Machine-learning estimates, not calculations

Task: estimate the surrogate HSE06 result for a complex of F occupying one C site and a single Ni interstitial at nearest-neighbour separation in diamond (remark: shallow levels aren't counted).
Answer: ε(-1/-2) above the valence band maximum 4.91 eV